Estimated by a model fitted to DFT

- Fd-3m ZrW2(110) on Pnma YAlO3(100): ML-predicted r²SCAN+rVV10 (remark: this method failed a lab check: work of separation) work of separation 2.46 J/m²
- Ta2O5(100) deposited on CaCd2Sb2(0001): ML-predicted r²SCAN+rVV10 work of separation 0.47 J/m²
- Pm-3m LuPd(110) on Pm-3m Cu3Au(111): ML-predicted r²SCAN+rVV10 work of separation 2.95 J/m²
- TiO2(110) (P42/mnm) deposited on Tb2O2Te(101): ML-predicted r²SCAN+rVV10 work of separation 1.26 J/m²